Machine-learning estimates, not calculations

ML-estimated r2SCAN+rVV10 run on P4/mmm MnIr(112) with a Cmcm SrSn(001) overlayer finished: interface separation energy = 2.2 J/m2